formula, symmetry, case, method, remark, result
Pb2ZrTiO6 (100) (I4mm) [perovskite (110)] grown on GaN (110) (F-43m), -, -, ML-r2SCAN+rVV10, this method failed a lab check, work of interfacial separation 2.36 J/m2
Ag3Al deposited on a-HfO2, -, -, ML-r2SCAN, a learned potential made the glass; this method failed a lab check, metal gate effective work function 3.76 eV
triclinic Ba3Y2Sb4, P-1, -, ML-r2SCAN, -, predicted energy band gap 0.46 eV
tetragonal V4Ru4Ga5, I4/m, -, ML-r2SCAN, -, plasma energy 2.30 eV
cubic Zr2CdO5, Pm-3m, "migration of the Cd interstitial, ion charge: 2, path: the easiest", ML-HSE06 on a learned potential's paths, -, activation barrier for hopping 0.72 eV
CaMgZn, P4/nmm, -, ML-r2SCAN, -, plasma energy 5.54 eV
"AlP/ZnMgS (18.75% Zn), pseudomorphic on Si0.65625Ge0.34375(001)", -, -, ML-HSE06 + spin-orbit coupling, this method failed a lab check, CBO (Zn0.1875Mg0.8125S relative to AlP) 0.54 eV
rhombohedral Cu2Zr3, R-3c, -, ML-r2SCAN+U, -, predicted energy band gap 0.00 eV
monoclinic BaLaMgRuO6, Cm, -, ML-r2SCAN, -, static relative permittivity 24.9
orthorhombic Sc2MoO6, Pbca, -, ML-r2SCAN, -, hole effective mass 4.1 m_e
amorphous Ti32Cu24H26Si18 at 2.801 g/cm³, -, -, ML-r2SCAN, a learned potential made the glass, zero-frequency dielectric constant 17.5
tetragonal Ba3Y6TlAg11, P4/mbm, -, ML-r2SCAN, -, shear modulus μ 18.7 GPa
Fm-3m Xe(100) on P4/mmm Rb2PdCl4(001), -, -, ML-r2SCAN+rVV10 with HSE06 band edges, -, VBO (Xe relative to Rb2PdCl4) -2.82 eV
Cu(111) on Hf-ended HfB2(0001) (aluminium diboride structure), -, -, ML-r2SCAN+rVV10, this method failed a lab check, work of separation (WoS) 4.29 J/m2
tetragonal HfCo2Cu, P4/mmm, -, ML-r2SCAN, -, shear modulus μ 87 GPa
monolayer SnSe on Sn(100), -, -, ML-r2SCAN+rVV10, -, work of separation without relaxation 0.55 J/m2
monoclinic Al9In3Ga4Ag2, C2/c, -, ML-r2SCAN, -, formation energy from the elements 0.08 eV atom⁻¹
TlGe3SbTe5, R3m, -, ML-r2SCAN+rVV10, -, direction-averaged phonon thermal conductivity of the isotopically pure crystal at 300 K from the Boltzmann transport equation with r2SCAN 0.85 W m-1 K-1
(100) tetragonal Sr4As2Te surface, I-42d, -, an ML model of the study of adsorption in HSE06 (starting from r2SCAN's structures), -, HSE06 adsorption energy of HCOO -2.00 eV
"a-C-Fe-Nb-Ti (25 at.% Fe, 22 at.% Nb and 9 at.% Ti, balance C)", -, -, ML-r2SCAN, a learned potential made the glass, density 6.67 g/cm³
monoclinic In4Al5Sb9, C2, -, ML-r2SCAN+rVV10, -, bulk modulus 52 GPa
GeSe monolayer in contact with Os (0001), -, -, ML-r2SCAN+rVV10, -, work of separation without relaxation 2.48 J/m2
GaAs0.375Sb0.625/Zn0.75Cd0.25S0.375Te0.625 on InP(001), -, -, ML-HSE06 + spin-orbit coupling, this method failed a lab check, VBO (GaAs0.375Sb0.625 relative to Zn0.75Cd0.25S0.375Te0.625) 0.80 eV
tetragonal MgAg4Zn4, I4/mmm, -, ML-r2SCAN, -, shear modulus μ 25.9 GPa